These calculated values have been blurred a little, so none is exact

According to approximate HSE06, N on O's site next to N on O's site in HfSiO4 [I41/amd] has a pair binding energy (neutral defects, isolated defects minus complex) of 1.42 eV.

At the approximate r2SCAN level, diffusion of the Sc_Sn-V_Sn complex in rutile tin(IV) oxide (charge state -5) (remark: r2SCAN's barrier changed by -0.33 eV from the smaller supercell to the larger, so it may not be converged in the cell's size; The guest and the vacancy have formal charges of one sign, so they may repel, and be kept together only by the definition) shows a 3D migration barrier of 2.85 eV.

At the approximate HSE06 level, Mg on Ga's site next to interstitial H in β-Ga2O3 [C2/m] shows a pair binding energy (EF at the CBM, isolated defects minus complex) of 0.32 eV.

At the approximate HSE06 level, C on O's site next to Sr on Zr's site in monoclinic ZrO2 [P21/c] (remark: C_O–Sr_Zr(+4) is lower with its parts further apart; the host may rearrange around C_O–Sr_Zr(+4); C_O–Sr_Zr(+4) may not be converged) shows a pair binding energy (EF at midgap, isolated defects minus complex) of 2.94 eV.